Estimated by a model fitted to DFT

{"compound": "MoS2", "system": "Ta interstitial in the +3 charge state, bulk 2H", "method": "ML-r2SCAN", "migration energy [eV]": 1.47}
{"compound": "3C-SiC", "system": "As on the C site paired with a C vacancy with charge +2", "method": "estimated r2SCAN", "migration enthalpy [eV]": 6.11}
{"compound": "SnO", "system": "Ge interstitial [+2], tetragonal", "method": "ML-predicted HSE06", "migration barrier [eV]": 0.99}
{"compound": "rock-salt MgO", "system": "Ar interstitial in charge state -2", "method": "surrogate r2SCAN", "activation energy for migration [eV]": 1.36}
{"compound": "α-quartz SiO2", "system": "-2 state of the interstitial C atom", "method": "estimated r2SCAN", "migration barrier [eV]": 2.07}
{"compound": "HfO2", "system": "As_int(+1), monoclinic", "method": "ML-predicted r2SCAN", "migration barrier [eV]": 2.76}
{"compound": "CaF2", "system": "Ta_Ca with a neighbouring V_Ca carrying total charge +1, fluorite-type", "method": "estimated r2SCAN", "rate-limiting migration barrier [eV]": 3.04}
{"compound": "YF3", "space_group": "Pnma", "system": "Re_int in the +2 charge state, orthorhombic", "method": "ML-estimated HSE06", "rate-limiting migration barrier [eV]": 1.97}
{"compound": "GaP", "space_group": "F-43m", "system": "migration of interstitial Co, zinc-blende, charge +2", "method": "ML-predicted r2SCAN", "migration energy [eV]": 0.67}
{"compound": "Ge", "space_group": "Fd-3m", "system": "Na migration by the vacancy mechanism, diamond-cubic, on Ge's site, paired with a vacancy of Ge, charge +1", "method": "estimated HSE06", "migration barrier [eV]": 1.44}
{"compound": "zircon-type hafnium orthosilicate", "system": "migration of the vanadium interstitial, q=0", "method": "ML-r2SCAN meta-GGA", "migration barrier [eV]": 0.9}
{"compound": "zinc-blende BAs", "system": "interstitially diffusing Ru [0]", "method": "ML-estimated r2SCAN", "long-range migration barrier [eV]": 1.67}
{"compound": "GeO2", "system": "Bi on interstitial sites, q = +2, rutile", "method": "ML-predicted r2SCAN", "diffusion barrier [eV]": 1.17}
{"compound": "ZrN", "space_group": "Fm-3m", "system": "vacancy-mediated Be diffusion, rock-salt, on N's site, paired with a vacancy of N", "method": "ML-estimated r2SCAN", "rate-limiting migration barrier [eV]": 3.67}
{"compound": "ZnO", "space_group": "P63mc", "system": "B migration by the vacancy mechanism, wurtzite, on Zn's site, paired with a vacancy of Zn, charge -1", "method": "estimated r2SCAN", "diffusion barrier [eV]": 2.01}
{"compound": "ZrO2", "space_group": "P42/nmc", "system": "Fe migration by the interstitial mechanism, tetragonal, charge 0", "method": "ML-predicted r2SCAN", "migration barrier [eV]": 1.43}
{"compound": "CdTe", "system": "Sr_Cd bound to a nearest-neighbour Cd vacancy [-2], zinc-blende", "method": "ML-HSE06", "migration barrier [eV]": 1.52}
{"compound": "Ag", "space_group": "Fm-3m", "system": "diffusing F interstitials, fcc", "method": "ML-predicted r2SCAN", "migration energy [eV]": 0.32}
{"compound": "LaAlO3", "space_group": "R-3c", "system": "Co(i) in charge state +1, rhombohedral", "method": "ML-r2SCAN", "migration barrier [eV]": 2.07}
{"compound": "Hf0.5Zr0.5O2 in hafnia's polar orthorhombic form, with Hf and Zr in alternate (001) planes", "system": "diffusing Mn interstitials, q = +2", "method": "estimated r2SCAN", "long-range migration barrier [eV]": 2.42}
{"compound": "zinc-blende ZnSe", "system": "S interstitial in charge state -2", "method": "surrogate r2SCAN", "kinetic barrier to long-range diffusion [eV]": 1.22}
{"compound": "TiO2", "space_group": "P42/mnm", "system": "Cu migration by the interstitial mechanism, rutile, charge +3", "method": "ML-predicted r2SCAN", "migration barrier [eV]": 0.47}
{"compound": "silicon", "system": "+3 state of Cr on interstitial sites", "method": "surrogate r2SCAN", "activation energy for migration [eV]": 1.24}
{"compound": "InP", "space_group": "F-43m", "system": "W migration by the vacancy mechanism, zinc-blende, on In's site, paired with a vacancy of In, charge 0", "method": "ML-HSE06", "migration enthalpy [eV]": 2.33}